Estimates for ideal, clean interfaces

estimated r2SCAN+rVV10 gives I4/mmm HfH2(101) on P63/mmc Er(0001) a separation work of 2.31 J/m^2.
estimated r2SCAN+rVV10 gives CsCl-type YbIn(111) grown on cubic Ti2C(111) a separation work of 3.07 J/m^2.
estimated r2SCAN+rVV10 gives a Pd(111)/Si-terminated CoSi(111) (FeSi type) stack (remark: this method has passed no lab check, and failed one on pairs that react) an ideal work of separation (W_sep) of 3.98 J/m^2.
estimated r2SCAN+rVV10 gives I4/mmm TiGa3(112) on Pm-3m TmAu(110) a separation work of 2.42 J/m^2.
estimated r2SCAN+rVV10 predicts that TaN(11-20) [P-6m2] grown on hexagonal Zr(0001) has a separation work of 4.41 J/m^2.
estimated r2SCAN+rVV10 gives rhombohedral Bi(0001) grown on cubic Ti2C(111) a separation work of 2.15 J/m^2.
estimated r2SCAN+rVV10 gives fcc Cu(111) grown on c-BN(111)B (remark: this method failed a lab check: work of separation) a separation work of 2.12 J/m^2.
estimated r2SCAN+rVV10 predicts that P21/c LaTaO4(001) on Fm-3m Rb2S(110) has a separation work of 1.03 J/m^2.
estimated r2SCAN+rVV10 predicts that Fe(110) on SiO2(0001) (quartz structure) (remark: this method failed a lab check: a work of adhesion's change between two substrates) has an ideal work of separation (W_sep) of 0.37 J/m^2.
estimated r2SCAN+rVV10 gives tetragonal WSi2(001) grown on PbFCl-type BaHCl(001) (remark: this method failed a lab check: work of separation) a separation work of 0.46 J/m^2.
estimated r2SCAN+rVV10 predicts that cubic ScNiSb(110) grown on cubic Cs2TeCl6(110) has a separation work of 1.45 J/m^2.
estimated r2SCAN+rVV10 predicts that a Pt(001)/PbWO4(101) (scheelite type) stack (remark: this method failed a lab check: a work of adhesion's change between two substrates) has an ideal work of separation (W_sep) of 0.85 J/m^2.